{"compound": "Sb (0001) coating on InTaO4 (−111)", "method": "ML-r2SCAN+rVV10 with HSE06 band edges", "electron Schottky barrier [eV]": 2.08}
{"compound": "ThRhGe", "space_group": "P-62m", "system": "(11-21) surface", "method": "ML-r2SCAN", "specific surface energy [J m⁻²]": 1.28}
{"compound": "titanium orthosilicate (TiSiO4)", "space_group": "P21, #4", "system": "(1 1 1) facet", "method": "ML-r2SCAN", "specific surface energy [J m⁻²]": 0.87}
{"compound": "Rb2AgCaCl5", "space_group": "Cmc21, #36", "method": "ML-HSE06", "predicted bandgap energy [eV]": 4.57}